Surrogate-model predictions

ML-r²SCAN+rVV10 run on P4/mbm RbAlF4(100) on Pnma TcP3(100) finished: work of separation (WoS) = 0.46 J/m2
ML-r²SCAN+rVV10 run on Ta₅Si₃(101) [I4/mcm] on top of Cu₃Sn(100) [Pmmn] finished: work of separation (WoS) = 3.15 J/m2
ML-r²SCAN+rVV10 run on P4/nmm SrTiN2(001) on P4/nmm NaMgAs(001) finished: work of separation (WoS) = 0.59 J/m2
ML-r²SCAN+rVV10 run on Sn(100) [I4₁/amd] on top of Cu₂ZnSiS₄(110) [Pmn2₁] (remark: this method failed a lab check: work of separation) finished: work of separation (WoS) = 0.44 J/m2
ML-r²SCAN+rVV10 run on Ti(0001)/anti-CdI2-type Nb₂C(0001) stack (remark: this method has passed no lab check, and failed one on pairs that react) finished: interfacial cleavage energy = 4.8 J/m2
ML-r²SCAN+rVV10 run on F-43m ZnSe(110) on Fm-3m SrS(100) finished: work of separation (WoS) = 0.34 J/m2
ML-r²SCAN+rVV10 run on Co₂Si(100) [Pnma] on top of TiSb₂(101) [I4/mcm] finished: work of separation (WoS) = 3.56 J/m2
ML-r²SCAN+rVV10 run on HfSi₂(021) [Cmcm] on top of LiI(110) [Fm-3m] (remark: this method failed a lab check: work of separation) finished: work of separation (WoS) = 0.32 J/m2